# Estimates from a network trained on simulations for known or invented materials

tetragonal Cu3GdRa2O6 (#123) by ML-r²SCAN+U, with HSE06's ε∞ → total (electronic + ionic) dielectric constant 15.1